Read every value below as a machine-learned estimate of what the stated method would give, not as a calculation or measurement. Some random noise has been added.

For reference, the ML-r²SCAN segregation energy (energy change on moving the dopant from inside the semiconductor to its most stable interface site) for substitutional N on the Si site sitting between the Nb6C5 (relaxed from COD 1536531) film and the Si (111) surface (remark: an idealized interface) is -4.2 eV.
Modelling the Cr3Si/SiGe (110) heterointerface hosting the C_Si substitutional defect (remark: an idealized interface) with ML-r²SCAN, one finds that the segregation energy (final minus initial energy as the dopant leaves the semiconductor interior for the best interface site) is about -1.3 eV.
Question: For interstitial Li at the boundary between Ge (100) and a film of amorphous Lu2O3 (remark: an idealized interface; a learned potential made the glass), what is the dopant segregation energy (positive if the dopant prefers the semiconductor interior to every interface site) in ML-r²SCAN? Answer: about -1.61 eV.
As for the Sc_i defect at the Mo/Si (111) interface (remark: an idealized interface), the minimum segregation energy (interface minus semiconductor interior, at the most favourable site) with ML-r²SCAN comes out at -2.2 eV.
The entry for the Al-on-Si substitution at the junction of Yb3Ge5 and Si (111) (remark: an idealized interface) records the ML-r²SCAN interfacial segregation energy as -1.1 eV.
The short answer is that the ML-r²SCAN dopant segregation energy (positive if the dopant prefers the semiconductor interior to every interface site) for an interface between TiCu2Al and SiGe (110) containing one Cu atom in an interstitial position (remark: an idealized interface) is about -1.87 eV.
This section concerns the Mg_Si substitutional defect at the boundary between SiGe (110) and a film of NbSi2 (CrSi2 type) (remark: an idealized interface), whose segregation energy (final minus initial energy as the dopant leaves the semiconductor interior for the best interface site) in ML-r²SCAN is -2.0 eV.
Note on Zn substituting for Si at an interface site in the amorphous Sn0.6Zn0.4O1.6/Si (100) stack (remark: an idealized interface; a learned potential made the glass): segregation energy (minimum dopant energy over interface sites minus its energy within the semiconductor) with ML-r²SCAN is -1.87 eV.
Note that the ML-r²SCAN interface segregation energy (lowest-energy interface site minus semiconductor bulk site) for an extra Zn atom between lattice sites at the amorphous Lu0.8Nb0.2O1.7/Ge (100) interface (remark: an idealized interface; a learned potential made the glass) is -2.4 eV.
The interface segregation energy (lowest-energy interface site minus semiconductor bulk site) obtained with ML-r²SCAN for Zn substituting for Si at the interface of Rh (fcc) on SiGe (100) (remark: an idealized interface) is about -0.8 eV.
This section concerns substitutional In on the Si site at the interface that Si (110) forms with RhSi (FeSi type) (remark: an idealized interface), whose bulk-to-interface transfer energy (dopant energy at the best interface site minus that in the semiconductor) in ML-r²SCAN is about -1.62 eV.
According to ML-r²SCAN, the minimum segregation energy (interface minus semiconductor interior, at the most favourable site) for a single Te atom replacing Si located at the Si (110)/Mo boundary (remark: an idealized interface) equals -1.97 eV.
In the ML-r²SCAN description of TaGe2 on Si (100) with the Na_i defect at the interface (remark: an idealized interface), the dopant segregation energy is -1.4 eV.
In the ML-r²SCAN description of the PdCu/Ge (100) interface with a substitutional Bi atom (remark: an idealized interface), the segregation energy per atom (most stable interface position minus a position inside the semiconductor) is -1.7 eV.
Estimated interfacial dopant segregation energy for Ga on the Si sublattice at the Si (111) face beneath a layer of Mo3Ga (remark: an idealized interface) (ML-r²SCAN): -1.0 eV.
For the Au interstitial at an interface site in the LaH2/Si (111) stack (remark: an idealized interface), the bulk-to-interface segregation energy at the ML-r²SCAN level of theory is about -1.5 eV.
At the ML-r²SCAN level, the dopant segregation energy (positive if the dopant prefers the semiconductor interior to every interface site) for Co at an interstitial site placed at the amorphous Al0.5Ca0.5O0.91N0.23-on-Si3Ge (001) interface (remark: an idealized interface; a learned potential made the glass) is about -0.53 eV.
